Estimated by a model fitted to DFT

Formula  Space group  Case  Theory  Result
theta-Al2O3  C2/m  Zr on the Al site beside substitutional Hf on the Al sublattice  surrogate HSE06  reaction energy gain for Hf_Al(-1) + Zr_Al(0) → Hf_Al–Zr_Al(-1) 1.43 eV
CuAu-I ordered InGaAs2  -  nearest-neighbor pair of a Na interstitial and W replacing an In atom, an ordered alloy  ML-predicted HSE06  fixed-charge binding energy for W_In(+1) + Na_i(+1) + e⁻ → W_In–Na_i(+1) -0.09 eV
α-quartz SiO2  P3221  K at a site normally held by Si paired with the Si vacancy at nearest-neighbour distance  ML-HSE06  complex binding energy for total charge -1 4.66 eV
monoclinic HfO2  P21/c  N interstitial and Cd on the Hf sublattice side by side  ML-estimated HSE06  binding energy for all-neutral constituents 4.09 eV
molybdenite (MoS2)  P63/mmc  Ta on Mo's site next to Zn on Mo's site  ML-HSE06  binding energy (Fermi level at mid-gap) -0.4 eV
zinc-blende AlAs  F-43m  B on Al's site next to a vacancy of As  ML-estimated HSE06  binding energy (positive if they attract) (B_Al(0) + v_As(-1) → B_Al–v_As(-1)) -0.02 eV
wurtzite ZnO  P63mc  Ca_Zn-S_O complex  ML-HSE06  charge-neutral pair binding energy -0.3 eV
tetragonal rutile SnO2  -  nearest-neighbour pair of As at a site normally held by Sn and interstitial F  ML-HSE06  binding energy (positive if they attract) (As_Sn(+1) + F_i(-1) → As_Sn–F_i(0)) 0.59 eV
bixbyite Y2O3  -  Y occupying one O site adjacent to Mg occupying one Y site  ML-predicted HSE06  binding energy of the complex formed via Mg_Y(-1) + Y_O(+1) → Mg_Y–Y_O(0) 1.75 eV
zinc-blende ZnS  -  Be substituting for Zn and the Si_Zn substitutional defect side by side  ML-estimated HSE06  binding energy for all-neutral constituents 0.27 eV
4H-SiC  -  V_C-Li_i complex  ML-estimated HSE06  binding energy (positive if they attract) (Fermi level at the conduction band's bottom) 2.89 eV
bixbyite In2O3  -  Zr occupying one In site directly beside the Be-on-In substitution  ML-estimated HSE06  energy released by the reaction Be_In(0) + Zr_In(+1) → Be_In–Zr_In(+1) 0.2 eV
c-Si  -  substitutional Pt on the Si site next to a single Br atom replacing Si  ML-predicted HSE06  reaction energy gain for Br_Si(+1) + Pt_Si(-1) → Br_Si–Pt_Si(0) 1.58 eV
β-Ga2O3  -  one In atom in place of a host Ga atom directly beside P on the Ga sublattice  ML-predicted HSE06  pair binding energy (In_Ga(0) + P_Ga(+2) → In_Ga–P_Ga(+2)) 0.08 eV
3C-GaP  -  substitutional Ba on the Ga site and an empty Ga lattice site side by side  ML-HSE06  complex binding energy, Ba_Ga(-1) + v_Ga(-1) → Ba_Ga–v_Ga(-2) 1.17 eV
h-BN  -  Ca on B's site next to S on N's site  ML-HSE06  binding energy with the Fermi level at the conduction band's bottom 1.09 eV
2H-WSe2  -  Be on the W site next to a Mg_W substitution  ML-predicted HSE06  binding energy of the -2 complex 0.77 eV
CaF2  Fm-3m  Na atom at an interstitial site beside Sn at a Ca site  ML-HSE06  association energy for Sn_Ca(+2) + Na_i(+1) → Sn_Ca–Na_i(+3) -0.59 eV
hexagonal La2O3  P-3m1  first-neighbour pair formed by one Sc atom in place of a host La atom and interstitial Mn  ML-predicted HSE06  binding energy (positive if they attract) (Sc_La(0) + Mn_i(+1) → Sc_La–Mn_i(+1)) 0.62 eV
HfZrO4  Pc  Cd_Zr-Fe_i pair, an ordered alloy  surrogate HSE06  equilibrium binding energy at the host's own trapped hole's level 0.7 eV
wurtzite GaN  -  Y substituting for Ga beside a Hf atom occupying a Ga site  ML-HSE06  association energy for Hf_Ga(+1) + Y_Ga(0) → Hf_Ga–Y_Ga(+1) 0.07 eV
w-AlN  -  O_N-O_N complex  ML-predicted HSE06  pair binding energy (O_N(-1) + O_N(-1) → O_N–O_N(-2)) 0.33 eV
rutile GeO2  -  V_Ge-V_Ge complex  surrogate HSE06  binding energy for all-neutral constituents 1.62 eV
zinc-blende GaAs  -  interstitial Mn in the first coordination shell of one Al atom in place of a host Ga atom  surrogate HSE06  fixed-charge binding energy for Al_Ga(0) + Mn_i(+2) → Al_Ga–Mn_i(+2) 0.07 eV